{"formula": "In0.75Ga0.25As/In0.125Al0.875As on AlAs(110)", "xc": "ML-HSE06 + spin-orbit coupling", "remark": "this method failed a lab check", "VBO (first layer − the second layer) [eV]": 0.7}
{"formula": "Y3Pd2Rh9", "sg": "Immm", "case": "(010) surface", "xc": "ML-r²SCAN", "workfunction [eV]": 4.1}
{"formula": "GaLi3AsN7", "sg": "C2/c", "xc": "ML-r²SCAN", "effective mass of electrons [m_e]": 0.7}
{"formula": "Al", "sg": "P63/mmc", "case": "dilute solid solution of tin", "xc": "ML-r²SCAN", "E_sol relative to the pure solute element [eV]": 1.1}
{"formula": "1L SnO on a Ta2Se electrode", "xc": "ML-r2SCAN+rVV10 with HSE06 band edges", "remark": "this method failed a lab check", "Schottky barrier to the conduction band [eV]": 1.6}
{"formula": "NbAg2O3", "sg": "Pmma", "xc": "ML-GGA-PBEsol", "intrinsic resistivity at 300 K [μΩ-cm]": 28}
{"formula": "Hf3Mg2O8(100)", "sg": "P4332", "xc": "ML-r²SCAN", "γ_surf [J/m²]": 1.3}
{"formula": "Bi2In3YO9", "sg": "P2/m", "case": "Y vacancy migration, ion charge: 3, path: the easiest", "xc": "ML-HSE06 on a learned potential's paths", "activation barrier for hopping [eV]": 3.0}